This document contains no calculations or measurements, only machine-learned estimates of what each named method would give. Some random noise has been added.

With the ML-predicted HSE06 functional, the binding energy (positive if they attract) (between neutral defects) for the Mg_Zr-H_i associate in zircon-type ZrSiO4 works out to about 5.6 eV.
In the ML-predicted HSE06 description of the cobalt–scandium complex (Co_i–Sc_Ga) in CuAu-type InGaAs2 (compositionally ordered alloy), the binding energy (positive if they attract) (between neutral defects) is 0.51 eV.
Property: binding energy (positive if they attract) (between neutral defects); system: V(As)–Fe(Ga) in CuAu-I ordered InGaAs2 (P-4m2, long-range-ordered alloy); ML-predicted HSE06 value: 0.3 eV.
Note on substitutional Sc on the Te site immediately neighbouring a single Cl adatom in single-layer MoTe2: neutral-pair binding energy with ML-predicted HSE06 is 3.2 eV.
With the ML-predicted HSE06 functional, the binding energy (positive if they attract) (between neutral defects) for a substitutional sodium impurity at the molybdenum site next to the sulfur self-interstitial in 2H-MoS2 works out to about 0.99 eV.
Going by ML-predicted HSE06, the binding energy (positive if they attract) (between neutral defects) for interstitial Ta next to interstitial vanadium in rutile GeO2 (P42/mnm) should be about 0.6 eV.
For the binding energy (positive if they attract) (between neutral defects) for the H_Sb–Ni_Ga pair in GaSb, the ML-predicted HSE06 value is 0.49 eV.
Question: For a complex of Mg on the Si site and the Pt interstitial (Mg_{Si}–Pt_{i}) in 4H-silicon carbide (No. 186), what is the binding energy of the complex (neutral defects, positive means attraction) in ML-predicted HSE06? Answer: 3.8 eV.
The predicted Eb (positive means attraction) for neutral pair from neutral constituents for Bi on O's site next to interstitial N in α-Al2O3 (R-3c), using ML-predicted HSE06, is 4.3 eV.
For a system consisting of a defect pair in single-layer MoS2 with an adsorbed Ag atom next to an extra Na atom on the monolayer (remark: all defects neutral), the ML-predicted HSE06 pairwise binding energy is 1.3 eV.
If you need the complex binding energy (neutral defects, positive = bound) for a tungsten–niobium defect pair ($\mathrm{W_{i}}$–$\mathrm{Nb_{i}}$) in rutile titanium(IV) oxide (P4$_{2}$/mnm), ML-predicted HSE06 gives about -0.5 eV.
Applied to a vacancy of Se next to As on Se's site in 2H-WSe2 (P63/mmc), ML-predicted HSE06 gives the binding energy (positive if they attract) (between neutral defects) as about 0.30 eV.
We consider the (B_Ga + Ta_In) complex in monoclinic ZnGaInO4 (P2/m, monoclinic, ordered mixed crystal), for which the ML-predicted HSE06 binding energy (positive if they attract) (between neutral defects) is about 0.79 eV.
With ML-predicted HSE06, the binding energy (positive if they attract) (between neutral defects) for the Zr_{Si}–Br_{C} center in 3C-silicon carbide (F-43m, cubic) is 0.9 eV.
